Estimated by a model fitted to DFT

We ran ML-HSE06 on Ba on Al's site next to N on O's site in rhombohedral LaAlO3 and found that its binding energy (positive if they attract) (between neutral defects) is 1.14 eV.
When substitutional Ti on the Si site paired with a single Cl atom replacing C at nearest-neighbour distance in 4H-SiC (space group P63mc) is calculated with ML-estimated HSE06, the complex binding energy, Cl_C(0) + Ti_Si(0) → Cl_C–Ti_Si(0) is 1.44 eV.
When a complex of an Al_Ge substitution and carbon at a silicon site in SiGe, ordered as zinc blende (the real alloy is random) is calculated with estimated HSE06, the binding energy (positive if they attract) (Fermi level at the conduction band's bottom) is 0.38 eV.
We ran surrogate HSE06 on the K_i defect immediately neighbouring a single Al atom replacing Si in orthorhombic Si2N2O and found that its fixed-charge binding energy for Al_Si(-1) + K_i(-1) → Al_Si–K_i(-2) is -0.19 eV.
We ran estimated HSE06 on a complex of a Ge_Al substitution and an extra, interstitial Co atom in wurtzite AlN and found that its Fermi-level-dependent binding energy at the valence band's top is -1.48 eV.
We ran ML-HSE06 on Pd at a site normally held by Si and B on the Si sublattice on neighbouring sites in c-Si and found that its fixed-charge binding energy for B_Si(-1) + Pd_Si(+2) → B_Si–Pd_Si(+1) is 0.71 eV.
We ran ML-estimated HSE06 on a single Cu interstitial immediately neighbouring the Te_O substitutional defect in monoclinic HfO2 and found that its binding energy with the Fermi level at the host's own trapped hole's level is -3.23 eV.
When interstitial vanadium complexed with the oxygen self-interstitial in baddeleyite (ZrO2) is calculated with ML-predicted HSE06, the association energy ((O_i-vanadium_i)′′′ formed from O_i′′ + vanadium_i′, positive = bound) is 0 eV.
We ran ML-estimated HSE06 on substitutional P on the Mo site and F at a site normally held by S on neighbouring sites in bulk 2H-MoS2 and found that its energy released by the reaction F_S(+1) + P_Mo(-1) → F_S–P_Mo(0) is 1.1 eV.
We ran estimated HSE06 on Se on N's site next to Zr on Si's site in beta-Si3N4 and found that its binding energy (positive if they attract) (Se_N(-1) + Zr_Si(-1) → Se_N–Zr_Si(-2)) is 0.65 eV.
When Sb in place of one Al atom next to interstitial Li in alpha-Al2O3 (space group R-3c) is calculated with ML-estimated HSE06, the binding energy of the neutral pair is 1.97 eV.
When the O_As-Ta_In complex in In0.5Ga0.5As, with In and Ga in alternate (001) planes (the real alloy is mostly random) is calculated with estimated HSE06, the neutral complex dissociation energy is 0.48 eV.
When Si on Ge's site next to interstitial Ni in quartz-type GeO2 is calculated with ML-HSE06, the binding energy evaluated at mid-gap is -0.02 eV.
We ran ML-predicted HSE06 on the W_Si-C_i complex in zircon, ZrSiO4 and found that its E_B (neutral) is 2.06 eV.
When the Al_Ga-Fe_i pair in monoclinic Ga2O3 is calculated with ML-predicted HSE06, the pair binding energy (Al_Ga(0) + Fe_i(0) → Al_Ga–Fe_i(0)) is 0 eV.
We ran surrogate HSE06 on the nearest-neighbour configuration of the As_C substitutional defect and one Bi atom in place of a host C atom in diamond and found that its binding energy (positive if they attract) (As_C(+1) + Bi_C(0) → As_C–Bi_C(+1)) is -1.37 eV.
We ran ML-estimated HSE06 on Si occupying one O site and a single Zn atom replacing Ti on neighbouring sites in tetragonal SrTiO3 (space group I4/mcm) and found that its binding energy (positive if they attract) (Si_O(-2) + Zn_Ti(-2) → Si_O–Zn_Ti(-4)) is 0.06 eV.
We ran ML-estimated HSE06 on substitutional Si on the O site adjacent to interstitial vanadium in cuprite Cu2O and found that its binding energy (positive if they attract) (Si_O(0) + vanadium_i(+2) → Si_O–vanadium_i(+2)) is 0.67 eV.
We ran ML-estimated HSE06 on the B_Hf-Ge_Hf pair in HfZrO4 (space group Pc) (an ordered alloy) and found that its binding energy, neutral complex from neutral partners is 0.56 eV.
We ran surrogate HSE06 on the N_As-H_i complex in cubic BAs and found that its binding energy, neutral complex from neutral partners is 1.83 eV.
We ran surrogate HSE06 on the nearest-neighbour configuration of Hf on the Ga sublattice and one Ba atom in place of a host Ga atom in wurtzite GaN (space group P63mc) and found that its binding energy with the Fermi level at the valence band's top is -0.11 eV.
When the Cl_S-Li_W complex in tungstenite (WS2) (space group P63/mmc) is calculated with ML-HSE06, the binding energy (positive if they attract) (Cl_S(+1) + Li_W(-3) → Cl_S–Li_W(-2)) is 2.3 eV.
When a vacancy of Te next to interstitial C in zinc-blende ZnTe is calculated with ML-HSE06, the E_B (neutral) is 1.93 eV.
When O substituting for Ge in the first coordination shell of a single Cr atom replacing Ge in diamond-cubic Ge (space group Fd-3m) is calculated with ML-estimated HSE06, the binding energy when E_F lies at the valence band's top is 0.84 eV.
We ran ML-HSE06 on a vacancy of O next to interstitial Cl in rutile (TiO2) and found that its association energy for v_O(+2) + Cl_i(0) → v_O–Cl_i(+2) is 0.59 eV.
We ran ML-predicted HSE06 on O on Te's site next to Sr on Cd's site in zinc-blende CdTe (space group F-43m) and found that its defect-pair binding energy for O_Te(0) + Sr_Cd(0) → O_Te–Sr_Cd(0) is 0.64 eV.
We ran surrogate HSE06 on Sr on Zn's site next to Zr on In's site in InGaZnO4 (space group P2/m) (an ordered alloy) and found that its neutral-state association energy is 0.12 eV.
When La on Be's site next to P on Be's site in wurtzite BeO is calculated with ML-predicted HSE06, the energy gain upon La_Be(-1) + P_Be(-3) → La_Be–P_Be(-4) is 1.23 eV.
When the nearest-neighbour configuration of As at a site normally held by F and substitutional Li on the Ca site in cubic CaF2 is calculated with estimated HSE06, the energy lowering upon pairing, As_F(0) + Li_Ca(-1) → As_F–Li_Ca(-1) is 1.14 eV.
When a vacancy on the Sc sublattice adjacent to Cd at a site normally held by Sc in C-type Sc2O3 is calculated with surrogate HSE06, the binding energy (positive if they attract) (Cd_Sc(0) + v_Sc(0) → Cd_Sc–v_Sc(0)) is 0.92 eV.
We ran ML-HSE06 on one Ni atom in an interstitial position and substitutional As on the O site on neighbouring sites in wurtzite ZnO (space group P63mc) and found that its complex binding energy with E_F at the valence band's top is -0.58 eV.
When iron at a silicon site next to an Y_Si substitution in α-quartz SiO2 is calculated with estimated HSE06, the binding energy at E_F = the valence band's top is 0.31 eV.